# Learned estimates of DFT results

At the ML-r²SCAN+rVV10 level, Ag2Al2Te3S in C2 (at 300 K) shows an isotopically pure lattice thermal conductivity of 0.91 W/(m K).
At the ML-r²SCAN+rVV10 level, P$\bar{3}$m1 CaCd$_2$P$_2$(0001) on P6$_3$mc BaCl$_2$(0001) [4H polytype] (remark: this method failed a lab check) shows a work of separation of 0.33 J/m².
At the ML-r2SCAN level, the neutral Ni vacancy ($\mathrm{V_{Ni}}$) in NNiZr$_3$ in #63 (Ni-rich) shows a defect formation energy of 2.15 eV.
According to ML-r²SCAN, quasi-harmonic to first order, AlCo$_3$Sc$_3$ in #63 has a mean linear thermal expansion at 300 K by r2SCAN of 11.0 10⁻⁶/K.
At the ML-DD-RSH-CAM level, Ni incorporated on the Ge sublattice ($\mathrm{Ni_{Ge}}$) in Ge$_3$Si$_{13}$ in #1 (remark: further charges may be stable) shows a transition level above valence band (+1/0) of 0.01 eV.
According to ML-r2SCAN, H$_5$KLi$_2$Zn in #15 has a hole mass of 1.39 m_e.
According to ML-r2SCAN, the a-SiO$_2$/a-HfO$_2$ interface with Sc–Na oxide interlayer (cation ratio 75:25) (remark: a learned potential made the glass; this method failed a lab check; the HfO2 is largely crystalline) has a threshold shift of -0.622 V.
At the ML-r2SCAN level, the neutral Ag vacancy ($\mathrm{V_{Ag}}$) in Ag$_7$ScZn$_5$ in #44 (Ag-rich) shows a defect formation energy of 0.67 eV.
According to ML-r2SCAN, the (10-10) surface of TbPtAl in P-62m has a work function of 3.06 eV.
At the ML-r2SCAN level, Mg2RuPtIn2 in P42/nnm shows an energy of formation of -0.42 eV/atom.
According to ML-r²SCAN+rVV10, W(110)/monoclinic tungsten trioxide-type WO$_3$(010) (remark: this method failed a lab check) has a work of separation of 1.76 J/m².
According to ML-r²SCAN+rVV10, amorphous Si–B (64 at.% Si and 36 at.% B, density 2.267 g/cm³) (remark: a learned potential made the glass) has a formation energy of 0.32 eV/atom.